Within an ML model of a dielectric-dependent hybrid+SOC, NaTaO3/PbTi0.5Sn0.5O3 on SrTiO3(001) (remark: this method failed a lab check) is found to have a valence band offset (first layer relative to the second layer) of -1.2 eV.
Within an ML model of a dielectric-dependent hybrid+SOC, PbSnO3/BaTiO3 on SrHfO3(001) (remark: this method failed a lab check) is found to have a valence band offset (first layer relative to the second layer) of 0.2 eV.
Within an ML model of a dielectric-dependent hybrid+SOC, YInO3/PbSn0.25Zr0.75O3 on KTaO3(001) (remark: this method failed a lab check) is found to have a valence band offset (first layer relative to the second layer) of -0.5 eV.
β-Al0.25In0.25Ga1.5O3/β-Ga1.5Al0.5O3 on β-Al0.25Ga1.75O3(−201) was studied in an ML model of a dielectric-dependent hybrid+SOC (remark: this method failed a lab check), where its valence band offset (first layer relative to the second layer) equals 0.2 eV.
Within an ML model of a dielectric-dependent hybrid+SOC, Ba0.5Sr0.5Hf0.5Sn0.5O3/PbSn0.5Hf0.5O3 on PbZrO3(001) (remark: this method failed a lab check) is found to have a valence band offset (first layer relative to the second layer) of -1.1 eV.
NaSbO3/NaNb0.25Ta0.75O3 on KNbO3(001) was studied in an ML model of a dielectric-dependent hybrid+SOC (remark: this method failed a lab check), where its valence band offset (first layer relative to the second layer) equals -0.4 eV.
La0.5Bi0.5ScO3/SrTiO3 on SrTiO3(001) was studied in an ML model of a dielectric-dependent hybrid+SOC (remark: this method failed a lab check), where its valence band offset (first layer relative to the second layer) equals 0.7 eV.
β-Ga2O3/β-Ga1.75Al0.25O3 on β-Al0.75In0.25GaO3(001) was studied in an ML model of a dielectric-dependent hybrid+SOC (remark: this method failed a lab check), where its valence band offset (first layer relative to the second layer) equals 0.0 eV.
Within an ML model of a dielectric-dependent hybrid+SOC, LaLu0.75Al0.25O3/AgTaO3 on LaGa0.5Sc0.5O3(001) (remark: this method failed a lab check) is found to have a valence band offset (first layer relative to the second layer) of -0.1 eV.
β-Ga1.75In0.25O3/β-AlGa0.5In0.5O3 on β-Al0.5In0.25Ga1.25O3(−201) was studied in an ML model of a dielectric-dependent hybrid+SOC (remark: this method failed a lab check), where its valence band offset (first layer relative to the second layer) equals -0.1 eV.
PbTiO3/LaAlO3 on SrGeO3(001) was studied in an ML model of a dielectric-dependent hybrid+SOC (remark: this method failed a lab check), where its valence band offset (first layer relative to the second layer) equals 1.3 eV.
Within an ML model of a dielectric-dependent hybrid+SOC, β-In0.5Ga1.5O3/β-Al0.25In0.25Ga1.5O3 on β-Al0.25Ga1.75O3(010) (remark: this method failed a lab check) is found to have a valence band offset (first layer relative to the second layer) of 0.0 eV.
Within an ML model of a dielectric-dependent hybrid+SOC, KNb0.5Ta0.5O3/Y0.5Bi0.5Al0.25Sc0.75O3 on NdScO3(001) (remark: this method failed a lab check) is found to have a valence band offset (first layer relative to the second layer) of -0.8 eV.
Within an ML model of a dielectric-dependent hybrid+SOC, NaTaO3/PbHfO3 on SrSnO3(001) (remark: this method failed a lab check) is found to have a valence band offset (first layer relative to the second layer) of -0.9 eV.
Within an ML model of a dielectric-dependent hybrid+SOC, LaAl0.25Sc0.75O3/PbSnO3 on LaScO3(001) (remark: this method failed a lab check) is found to have a valence band offset (first layer relative to the second layer) of -0.6 eV.
β-Al1.25In0.25Ga0.5O3/β-Ga1.75Al0.25O3 on β-AlIn0.5Ga0.5O3(−201) was studied in an ML model of a dielectric-dependent hybrid+SOC (remark: this method failed a lab check), where its valence band offset (first layer relative to the second layer) equals -0.1 eV.
PbSnO3/BaTi0.75Sn0.25O3 on BaZr0.75Sn0.25O3(001) was studied in an ML model of a dielectric-dependent hybrid+SOC (remark: this method failed a lab check), where its valence band offset (first layer relative to the second layer) equals 0.3 eV.
Within an ML model of a dielectric-dependent hybrid+SOC, BaGe0.5Ti0.5O3/Na0.5K0.5SbO3 on KTa0.25Nb0.75O3(001) (remark: this method failed a lab check) is found to have a valence band offset (first layer relative to the second layer) of 0.6 eV.
Within an ML model of a dielectric-dependent hybrid+SOC, NaNbO3/LaAl0.5Y0.5O3 on Ba0.5Pb0.5TiO3(001) (remark: this method failed a lab check) is found to have a valence band offset (first layer relative to the second layer) of 0.2 eV.
AgTaO3/Na0.5K0.5SbO3 on YScO3(001) was studied in an ML model of a dielectric-dependent hybrid+SOC (remark: this method failed a lab check), where its valence band offset (first layer relative to the second layer) equals 1.0 eV.
BiScO3/PbTiO3 on YScO3(001) was studied in an ML model of a dielectric-dependent hybrid+SOC (remark: this method failed a lab check), where its valence band offset (first layer relative to the second layer) equals -0.2 eV.
β-Al0.25In0.25Ga1.5O3/β-AlGa0.75In0.25O3 on β-AlGaO3(−201) was studied in an ML model of a dielectric-dependent hybrid+SOC (remark: this method failed a lab check), where its valence band offset (first layer relative to the second layer) equals 0.2 eV.
β-Al0.75In0.5Ga0.75O3/β-Al1.25Ga0.75O3 on β-Al2Se3(010) was studied in an ML model of a dielectric-dependent hybrid+SOC (remark: this method failed a lab check), where its valence band offset (first layer relative to the second layer) equals 0.2 eV.
Within an ML model of a dielectric-dependent hybrid+SOC, BaTi0.75Hf0.25O3/CaSnO3 on PrScO3(001) (remark: this method failed a lab check) is found to have a valence band offset (first layer relative to the second layer) of 0.8 eV.
YInO3/PbHfO3 on Ba0.5Ca0.5SnO3(001) was studied in an ML model of a dielectric-dependent hybrid+SOC (remark: this method failed a lab check), where its valence band offset (first layer relative to the second layer) equals -0.6 eV.
LaLuO3/BiScO3 on PbHf0.25Sn0.75O3(001) was studied in an ML model of a dielectric-dependent hybrid+SOC (remark: this method failed a lab check), where its valence band offset (first layer relative to the second layer) equals -0.4 eV.
β-Al0.25In0.25Ga1.5O3/β-Al0.5Ga1.5O3 on β-Al1.25In0.5Ga0.25O3(−201) was studied in an ML model of a dielectric-dependent hybrid+SOC (remark: this method failed a lab check), where its valence band offset (first layer relative to the second layer) equals 0.1 eV.
Within an ML model of a dielectric-dependent hybrid+SOC, β-Al0.5In0.25Ga1.25O3/β-In0.25Al0.75GaO3 on β-Al1.5In0.5O3(001) (remark: this method failed a lab check) is found to have a valence band offset (first layer relative to the second layer) of 0.1 eV.
Within an ML model of a dielectric-dependent hybrid+SOC, LaScO3/BaSnO3 on SrTiO3(001) (remark: this method failed a lab check) is found to have a valence band offset (first layer relative to the second layer) of 0.8 eV.
β-Al0.25In0.25Ga1.5O3/β-Al1.25In0.5Ga0.25O3 on β-Ga2O3(010) was studied in an ML model of a dielectric-dependent hybrid+SOC (remark: this method failed a lab check), where its valence band offset (first layer relative to the second layer) equals 0.2 eV.
β-Al0.75In0.5Ga0.75O3/β-Ga1.5Al0.5O3 on β-In0.25Ga1.75O3(010) was studied in an ML model of a dielectric-dependent hybrid+SOC (remark: this method failed a lab check), where its valence band offset (first layer relative to the second layer) equals -0.1 eV.
Within an ML model of a dielectric-dependent hybrid+SOC, Na0.5K0.5NbO3/AgNb0.75Ta0.25O3 on NdScO3(001) (remark: this method failed a lab check) is found to have a valence band offset (first layer relative to the second layer) of -0.5 eV.